## monoclinic MnCo5 (space group C2/m, No. 12)
ML-r2SCAN results
spin-orbit-corrected formation energy per atom: 0.0 eV atom⁻¹

## orthorhombic CsTl2BSe3 (space group Pnma, No. 62)
ML-r2SCAN+rVV10 results
spin-orbit-corrected formation energy per atom: -0.6 eV atom⁻¹